| compound | symmetry | functional | r²SCAN orientation-averaged coefficient of linear thermal expansion at 300 K [×10⁻⁶ K⁻¹] |
|---|---|---|---|
| zinc cobaltite | P2/m | ML-r2SCAN, quasi-harmonic to first order | 10.1 |